Machine-learning estimates, not calculations

Compound & Method & Work of separation [J/m²] \\
\hline
Hf$_5$Te$_4$(110) on AlTi$_4$N$_3$(0001) & ML-r²SCAN+rVV10 & 2.6 \\
P6/mmm ZrB2(0001) on I4/mmm Gd2BiO2(001) & ML-r²SCAN+rVV10 & 3.2 \\